CaY2Sb2 (space group P4/mbm) by ML-r2SCAN+rVV10 -> luminous transmittance T_lum for a 10 nm thin film 36.4 %
BaSc2V2O (space group P4/mmm) by ML-r2SCAN+rVV10 -> optical dielectric constant (imaginary part, 633 nm) 16.6
Mg3Ga2O6 (space group I4/mmm) by ML-r2SCAN shifted to the HSE06 gap -> refractive index perpendicular to the c axis at 589 nm 1.82
Ag3In (space group I4/mmm) by ML-r2SCAN meta-GGA -> electrical resistivity times electron MFP 9.4 ×10⁻¹⁶ Ω m²